ML estimates for real and hypothetical materials:

Calculations on AcPd<sub>2</sub> [P6/mmm] with ML-r²SCAN yield a B<sub>0</sub> of 87 GPa.
With ML-r²SCAN, we obtain for NiSiTeO6 [P-6c2] a B<sub>0</sub> of 173 GPa.
Calculations on Rh<sub>13</sub>Pt<sub>3</sub> [Amm2] with ML-PBEsol yield a B<sub>0</sub> of 296 GPa.
Calculations on NdHfGe2N5 [P4bm] with ML-r²SCAN yield a B<sub>0</sub> of 158 GPa.
Calculations on V<sub>6</sub>CrIn [P6/mmm] with ML-r²SCAN yield a B<sub>0</sub> of 135 GPa.
With ML-r²SCAN, we obtain for Y<sub>2</sub>Ru<sub>3</sub>Si<sub>5</sub> [Ibam] a B<sub>0</sub> of 166 GPa.
With ML-r²SCAN, we obtain for YCuIr<sub>2</sub>Zn<sub>2</sub> [Imm2] a B<sub>0</sub> of 158 GPa.
With ML-r²SCAN, we obtain for AlZr<sub>2</sub>Ta<sub>3</sub>N<sub>3</sub> [P4/mmm] a B<sub>0</sub> of 232 GPa.
Calculations on KNaAgPS<sub>4</sub> [I-4] with ML-PBEsol yield a B<sub>0</sub> of 30.3 GPa.
Calculations on Y<sub>24</sub>Al<sub>7</sub>WO<sub>48</sub> [P1] with ML-r²SCAN yield a B<sub>0</sub> of 153 GPa.
With ML-r²SCAN, we obtain for GaHfNbO6 [P-31c] a B<sub>0</sub> of 211 GPa.
Calculations on Na<sub>4</sub>AgI<sub>5</sub> [I-4] with ML-r2SCAN+rVV10 yield a B<sub>0</sub> of 14.0 GPa.
With ML-r²SCAN, we obtain for Hf<sub>2</sub>PdCuSn<sub>2</sub> [P-4m2] a B<sub>0</sub> of 128 GPa.
With ML-r²SCAN, we obtain for NaCu<sub>3</sub>Re<sub>4</sub>O<sub>12</sub> [Im-3] a B<sub>0</sub> of 244 GPa.
With ML-r²SCAN, we obtain for ZrV<sub>2</sub>Te<sub>4</sub> [C2/m] a B<sub>0</sub> of 51.1 GPa.
With ML-r²SCAN, we obtain for Ba<sub>4</sub>Ca<sub>2</sub>Ge<sub>9</sub>O<sub>24</sub> [C2/m] a B<sub>0</sub> of 83 GPa.